Within ML-HSE06 + SOC, the AlAsP (P fraction 0.0625)/GaAs heterojunction grown on Al$_{0.25}$Ga$_{0.75}$As(001) (remark: this method failed a lab check) is found to have an electron barrier from the first layer into the second of -0.07 eV.

the InGaAs (In fraction 0.4375)/InAlAs (In fraction 0.8125) heterojunction grown on InP(001) was studied in ML-HSE06 + SOC (remark: this method failed a lab check), where its electron barrier from the first layer into the second equals 0.08 eV.